Values estimated by a neural network (not simulated directly).

At the ML-DFT-r2SCAN level, amorphous HfO2 with a crystalline Lu3Mo metal gate, interfacial oxygen 2 nm⁻² (remark: a learned potential made the glass; this method failed a lab check) shows a WF_eff of 3.37 eV.
According to ML-DFT-r2SCAN, crystalline HfW on amorphous HfO2 with 2 O/nm² between them (remark: a learned potential made the glass; this method failed a lab check) has a WF_eff of 3.72 eV.